Formula  Space group  Theory  Maximum local spin magnetic moment μ_spin within a sphere [μB]
InMn4Sc  F-43m  ML-r²SCAN  3.59